Estimates, from a fitted model

Columns: ML-estimated atomic volume [Å³]; ML-estimated Debye temperature Θ_D [K]; ML-estimated room-temperature thermal conductivity [W/(m K)]; ML-estimated formation enthalpy [eV atom⁻¹]; ML-estimated modulus of elasticity [GPa]
Li2Co 15.0 325 35.9 0.04 35.3
Cd$_2$CuO$_2$F$_2$ 12.6 326 2.90 -1.65 102
RbHC$_8$N$_4$O$_2$ 13.5 247 2.62 -0.07 19.1
NaLaCO$_4$ 13.1 396 2.11 -2.66 81
LiAu$_4$Se$_3$Br$_7$ 27 116 0.424 -0.36 18.9
Ba$_3$NaBe$_3$B$_3$O$_9$F$_4$ 12.3 414 2.01 -3.23 90
Zn$_5$CuAg 14.8 316 85 -0.10 108
HoGa$_4$Fe$_3$O$_{12}$ 10.3 556 4.46 -2.23 224
C$_5$H$_{10}$As$_3$O$_2$N$_3$Cl$_4$ 13.4 215 1.73 -0.24 14.6
ordered AgTe$_{0.5}$Se$_{1.5}$ 25 144 0.431 -0.10 27.7
Sr$_{2.85}$Ba$_{0.15}$AlSb$_3$ 34 215 0.96 -0.99 52
VZnS$_2$O$_7$ 12.8 367 2.00 -1.72 63
InNbCo$_2$ 14.5 357 21.5 -0.17 207
La$_2$Mg$_2$TeSO$_2$ 20 295 3.39 -2.51 101
NiGeAs 15.5 350 18.8 -0.27 153
YIn$_2$ClO$_4$ 15.1 360 3.89 -2.47 115
SrNiN 17.2 343 19.5 -0.64 118
Li$_2$Bi 21 201 15.0 -0.55 40.9
YNiPO 14.5 373 7.9 -2.13 154
Zr$_3$Ti$_2$Zn$_3$ 18.4 324 16.4 -0.25 124
Cd$_{0.79}$Cu$_{0.21}$Cr$_2$O$_4$ 11.1 454 6.4 -2.08 157
CsSr$_2$V$_3$O$_{10}$ 16.8 301 1.37 -2.76 56
BaC2LiO6Ta 13.1 326 1.80 -2.35 76
LuCoSn (C2/m) 19.3 272 2.51 -0.53 133